Estimated by a model fitted to DFT

Task: estimate the ML-estimated HSE06 result for Ni at an interstitial site with the Ga vacancy as its nearest neighbour in wurtzite GaN.
Answer: binding energy evaluated at mid-gap 3.85 eV

Q: What does estimated HSE06 give for Ca at an Al site paired with Sn at an Al site in α-Al2O3?
A: The fixed-charge binding energy (q = 0) is 0.62 eV.

Q: What does ML-HSE06 give for a complex of a Sb_Ge substitution and a Be atom at an interstitial site in Ge-I?
A: The binding energy for all-neutral constituents is 0.35 eV.